Estimated by a model fitted to DFT

formula  theory  remark  work of separation [J/m²]
ScSb(100) [Fm-3m] on OsSb2(110) [Pnnm]  estimated r2SCAN+rVV10  this method failed a lab check: work of separation  0.84
Pm-3m LaCd(111) on P-3m1 BaMg2P2(0001)  estimated r2SCAN+rVV10  this method failed a lab check: work of separation  1.24
Cr3C2(001) [Pnma] on LaPt2(111) [Fd-3m]  estimated r2SCAN+rVV10  -  3.12
I4/mmm Ba4As2O(001) on I4/mcm Ba3SiO5(001)  estimated r2SCAN+rVV10  -  1.19